Estimates for ideal, clean interfaces

trigonal IrGe4(0001) deposited on orthorhombic BaSiO3(001) by surrogate r2SCAN+rVV10 (remark: this method failed a lab check: work of separation) => interface separation energy 0.74 J m⁻²
face-centered cubic Ag(111) deposited on hexagonal CdS(0001)A by surrogate r2SCAN+rVV10 (remark: this method failed a lab check: work of separation) => interface separation energy 0.92 J m⁻²